Crystal  Space group  Functional  Interband contribution to ε2 at 1.25 eV
tetragonal Al4IrO11PbV2  P4/mmm  ML-r2SCAN  1.75